| Formula | Symmetry | System | Theory | Ionisation energy [eV] |
|---|---|---|---|---|
| CoF6InLi | P4_2nm, No. 102 | (1 0 0)-oriented surface, from the bulk band edges | ML-r2SCAN+U | 7.84 |
| Bi2La4Te3 | P-3m1, No. 164 | (11-20)-oriented surface, from the bulk band edges | ML-HSE | 4.27 |
| SrZnS2 | Pnma | (001) surface, from the bulk band edges | ML-r2SCAN+rVV10 | 6.17 |
| C7H12Li2O11S | P-1, No. 2 | (1 -1 0)-oriented surface, from the bulk band edges | ML-r2SCAN+rVV10 | 5.75 |